Machine-learning estimates, not calculations

We ran ML-predicted HSE06 on Ru on Si's site next to Te on Si's site in diamond cubic Si in Fd-3m and found that its pair binding energy (Ru_Si(0) + Te_Si(0) → Ru_Si–Te_Si(0)) is 1.47 eV.

When the nearest-neighbour configuration of the Fe_i defect and the Li_i defect in HfO2 in Pca21 is calculated with ML-estimated HSE06, the charge-conserving binding energy for Fe_i(+2) + Li_i(+1) → Fe_i–Li_i(+3) is -0.15 eV.

We ran estimated HSE06 on one Be atom in place of a host C atom and F occupying one C site side by side in 4H-SiC and found that its binding energy of the pair in charge state -1 is 1.93 eV.

We ran ML-estimated HSE06 on interstitial Cu next to interstitial N in baddeleyite (ZrO2) and found that its binding energy of the -3 complex is 0.21 eV.

We ran surrogate HSE06 on the S_O-Cl_i complex in bixbyite In2O3 in Ia-3 and found that its binding energy (positive if they attract) (S_O(+4) + Cl_i(+1) → S_O–Cl_i(+5)) is -0.89 eV.